Neither calculated nor measured, every value below is a machine-learned model's estimate of what the named method would find. Some random noise has been added.

Result for substitutional vanadium on the W site directly beside Li on the W sublattice in monolayer WS2, ML-HSE06 level, binding energy (energy released when two neutral defects form a neutral pair): about 1.5 eV.
ML-HSE06 puts the pairwise binding energy for H at an interstitial site and an interstitial Zr atom side by side in bulk hexagonal BN (remark: all defects neutral) at 3.1 eV.
Q: What is the ML-HSE06 pair dissociation energy (energy needed to split the neutral pair into isolated neutral defects) for an interstitial Au atom and the Nb_i defect on neighbouring sites in ZnTe? A: 1.1 eV.
For a system consisting of a single Hf atom replacing Zn adjacent to a single Ru interstitial in wurtzite ZnO, the ML-HSE06 pairing energy (isolated neutral defects minus neutral pair, positive if bound) is about 0.6 eV.
The value we adopt for the ML-HSE06 binding energy (cost of moving the two defects far apart, all species neutral) of one Co atom in place of a host Si atom directly beside the F_C substitutional defect in 3C-SiC is 3.32 eV.
If you need the binding energy for Ca on the Ti sublattice in the first coordination shell of the Li-on-Ti substitution in tetragonal SrTiO3 (remark: all defects neutral), ML-HSE06 gives -0.5 eV.
ML-HSE06 binding energy for zircon, ZrSiO4 containing substitutional Se on the O site and the Ni interstitial as nearest neighbours (remark: all defects neutral): about 0.46 eV.
Applied to one O atom in an interstitial position and an interstitial Ag atom in adjacent positions in the 3C-SiC lattice (remark: all defects neutral), ML-HSE06 gives the binding energy as 2.41 eV.
For Ni at a site normally held by Ga as a nearest neighbour of an interstitial Mn atom in zinc-blende GaAs, the ML-HSE06 binding energy (drop in energy from two distant neutral defects to one neutral pair) is 1.3 eV.
Entry for an interstitial Na atom and the Al_i defect side by side in MgO: ML-HSE06 pair binding energy (energy of the isolated neutral defects minus that of the neutral pair) = 1.7 eV.
Next is an extra Mn atom between lattice sites next to substitutional Be on the B site in cubic BN, where ML-HSE06 puts the association energy (energy released on pairing, with all species neutral) at 5.8 eV.
For C at a site normally held by Se next to the Y-on-Mo substitution in monolayer MoSe2, the pair dissociation energy (energy needed to split the neutral pair into isolated neutral defects) expected from ML-HSE06 is 1.0 eV.
For quartz-type GeO2 with a vacant O site sitting right next to a single Cl interstitial (remark: all defects neutral), the defect-pair binding energy expected from ML-HSE06 is about 6.0 eV.
Estimated pair binding energy (neutral charge states, negative if unbound) for the Co_Si substitutional defect immediately neighbouring a vacancy left by a missing Zr atom in zircon, ZrSiO4 (ML-HSE06): 1.5 eV.
In ML-HSE06, the pair stabilization energy (energy saved by combining two neutral defects into a neutral complex) associated with the 1NN complex of C substituting for Sr with a vacant Sr site in SrTiO3 (I4/mcm) is 2.4 eV.
Result for N substituting for O and Mn at an interstitial site in adjacent positions in the anatase TiO2 lattice, ML-HSE06 level, defect-pair binding energy (all species neutral, positive for attraction): 3.0 eV.
